Compound  Space group  Theory  Estimated band gap [eV]
Ca₂Pd₃Te₄  I4/mmm  ML-r²SCAN  0.00
TaGa3Ni3GePt4  Pnma  ML-r²SCAN  0.00
Sc3Al4Zn2  C2/m  ML-r²SCAN  0.00
Rb3ScNp2Se6  P-3m1  ML-r2SCAN+rVV10  0.63
Ti₃Be₃Cr₂Si₃₀Os₆Pd₃₂  Fm3̄m  ML-r²SCAN  0.00
Hf₂Fe₄Ir₉Rh₃  Cmmm  ML-r²SCAN  0.00
Ba3H2Si2O6  R-3m  ML-r²SCAN  5.06
BeAlVSO₆  Pna2₁  ML-r2SCAN+U  1.66
Ti₄WC₅  R3̄m  ML-r²SCAN  0.00
YAg₂F₅  R3  ML-r²SCAN  2.20
NbNi31  I4/mmm  ML-r²SCAN  0.00
ZnZrO₂  Amm2  ML-r²SCAN  0.00
Ba2Cu  Pm  ML-r²SCAN  0.00
Sr5Bi2O2  P4/mmm  ML-r2SCAN+rVV10  0.89
V₂Au₃  Pmmn  ML-r²SCAN  0.00
La₂AlH₂  I4/mmm  ML-r²SCAN  0.00
tantalum oxynitride (TaON)  P2₁/c  ML-optB86b-vdW  1.96
FeNi₃Pd₂Rh₂  Amm2  ML-r²SCAN  0.00
La₂Pt₄TiSi₃  R3̄m  ML-r²SCAN  0.00
La₄SiTe₃  Pm3̄m  ML-r²SCAN  0.00
Ca₃MgTlZn₃Ga₅  C2  ML-r2SCAN+rVV10  0.00
In7Si  Im-3m  ML-r²SCAN  0.00
La4MoPtAu2  P2/m  ML-r²SCAN  0.00
Hf₇C₅Bi₄  P3̄m1  ML-r²SCAN  0.00